crystal & space group & theory & single-crystal elastic constant C66 [GPa] \\
\hline
C14H12Br2N2Pb & C2/c & ML-r2SCAN+rVV10 & 3.1 \\
Fe$_2$LaO$_4$ & C2/c & ML-r2SCAN+U & 52.6 \\
Ag$_2$AuPd$_4$ & C2/m & ML-r2SCAN meta-GGA & 60.1 \\
ordered Sn$_{0.5}$Si$_{0.5}$C & I$\bar{4}$2d & ML-r2SCAN meta-GGA & 161.0 \\
Sm2Mo3O12 & C2/c & ML-r2SCAN meta-GGA & 31.0 \\
Ti2CuAl5 & P4/mmm & ML-r2SCAN meta-GGA & 98.0 \\
CsGaSe$_3$ & P2$_1$/c & ML-r2SCAN+rVV10 & 5.7 \\
Sc2TaVO6 & I4/m & ML-r2SCAN+U & 90.7 \\